Surrogate-model predictions

ML-estimated r2SCAN+rVV10 run on cubic yttrium sesquicarbide (110) on a triclinic Te₃SeO₈(001) substrate (remark: this method failed a lab check: work of separation) finished: work of separation = 1.54 J/m²
ML-estimated r2SCAN+rVV10 run on cubic BaMoO₃(100) on a tetragonal indium(110) substrate finished: work of separation = 1.07 J/m²
ML-estimated r2SCAN+rVV10 run on Nb(110) on TiO2-ended SrTiO3(001) (cubic perovskite structure) (remark: this method failed a lab check: a work of adhesion's change between two substrates) finished: work of separation = 2.76 J/m²
ML-estimated r2SCAN+rVV10 run on cubic chromium(111) on a cubic lithium(111) substrate finished: work of separation = 1.98 J/m²
ML-estimated r2SCAN+rVV10 run on tantalum nitride (10-10) (P-6m2) on a monoclinic AlGa₃N₄(010) [wurtzite (11-20)] substrate (remark: this method failed a lab check: work of separation) finished: work of separation = 1.14 J/m²
ML-estimated r2SCAN+rVV10 run on cubic LaMg(100) on a tetragonal dimolybdenum boride (001) substrate finished: work of separation = 3.34 J/m²
ML-estimated r2SCAN+rVV10 run on orthorhombic platinum silicide (100) on a cubic rubidium hexachloroplatinate (111) substrate (remark: this method failed a lab check: work of separation) finished: work of separation = 0.78 J/m²
ML-estimated r2SCAN+rVV10 run on rhombohedral strontium nitride bromide (10-14) on a hexagonal molybdenum diselenide (0001) substrate finished: work of separation = 0.48 J/m²
ML-estimated r2SCAN+rVV10 run on cubic copper(111) on an orthorhombic ZrPtGe(100) substrate finished: work of separation = 3.36 J/m²
ML-estimated r2SCAN+rVV10 run on F-43m ZnSe(110) on Fm-3m SrTe(100) finished: work of separation = 0.28 J/m²
ML-estimated r2SCAN+rVV10 run on tetragonal chromium dioxide (100) on a cubic sodium(110) substrate finished: work of separation = 2.25 J/m²
ML-estimated r2SCAN+rVV10 run on hexagonal beryllium(10-11) on a hexagonal Ta₃AlC₂(0001) substrate finished: work of separation = 4.68 J/m²
ML-estimated r2SCAN+rVV10 run on Fd-3m C(111) on Cmc21 Ag5SbS4(010) finished: work of separation = 2.24 J/m²
ML-estimated r2SCAN+rVV10 run on R-3c AlF3(10-11) on I-42d SiO2(101) finished: work of separation = 2.18 J/m²
ML-estimated r2SCAN+rVV10 run on cubic ruthenium monosilicide (100) on a tetragonal Sr₄As₂O(001) substrate finished: work of separation = 1.93 J/m²
ML-estimated r2SCAN+rVV10 run on tungsten(111) (Im-3m) on a tetragonal germanium dioxide (101) substrate (remark: this method failed a lab check: work of separation) finished: work of separation = 3.34 J/m²
ML-estimated r2SCAN+rVV10 run on iridium(001)/Ru-terminated caesium chloride-structured ruthenium monosilicide (111) interface (remark: this method has passed no lab check, and failed one on pairs that react) finished: work of separation = 4.42 J/m²
ML-estimated r2SCAN+rVV10 run on hexagonal vanadium phosphide (10-10) on a cubic palladium diantimonide (100) substrate finished: work of separation = 1.35 J/m²
ML-estimated r2SCAN+rVV10 run on cadmium(0001)/titanium disilicide (010) (C54 type) interface (remark: this method has passed no lab check, and failed one on pairs that react) finished: work of separation = 1.4 J/m²
ML-estimated r2SCAN+rVV10 run on Pbcn CaNb2O6(100) on Pnma YScO3(001) finished: work of separation = 1.01 J/m²
ML-estimated r2SCAN+rVV10 run on W(110) on VSi2(0001) (C40 structure) (remark: this method has passed no lab check, and failed one on pairs that react) finished: work of separation = 5.36 J/m²
ML-estimated r2SCAN+rVV10 run on cubic lithium bromide (100) on a hexagonal beryllium oxide (0001)A substrate finished: work of separation = 0.7 J/m²
ML-estimated r2SCAN+rVV10 run on cubic Nb₃Au(110) on a hexagonal zirconium monotelluride (10-11) substrate finished: work of separation = 3.13 J/m²
ML-estimated r2SCAN+rVV10 run on I41/amd Mo2N(101) on P-62m TaN(11-20) finished: work of separation = 3.75 J/m²